## ZrIr₃ in contact with cadmium telluride (001)
ML-r2SCAN with HSE06 band edges results
remark: this method failed a lab check
Φ_Bn: 0.54 eV